Estimates, from a fitted model

ML-estimated room-temperature thermal conductivity [W/(m K)]
FeRbH4I3O2 = 1.07
Al7LiTe11 = 1.81
K4LiClO6 = 0.97
Ti3Sb4 (I-43d, No. 220) = 3.34
CeSbS2O = 0.91
Nb4SiO4 = 12.9
Li3NbSe0.1S3.9 = 1.98
NiEuSb = 8.7
Cd0.1Hg0.9S = 0.69
Ga3AlP4 = 30.0
GaTe3Ge = 1.04
Fm-3m Ba0.99Sr0.01O = 1.93
YbScSi2O7 = 4.91
Zn0.69Mg0.31Se = 4.21
KCo2Sb2 = 11.7
Mo2Bi6O15 (Pnma, No. 62) = 1.23
MgSc1.8Y0.2Te4 = 1.61
NbCu3Se0.5S3.5 = 2.84
LaSbTe2O = 1.19
Eu3Li4Sb4 = 2.13
CuSbSCl2 = 0.95
Cs1.9K0.1ZrSe3 = 0.63
Ag4Ce3Ge4 = 3.26
ZnBiK = 2.11
Ga2Pt3S2 = 9.4
Mn2B4W = 27.6
CaPdS2 = 3.37
DyCl3O9 = 1.74
MoAg2ZrO6 (R3, No. 146) = 1.08
GaBiSO2 = 2.23
Mg0.02Zn0.98O = 25.1
Y0.005Sr1.995Nb2O7 = 1.40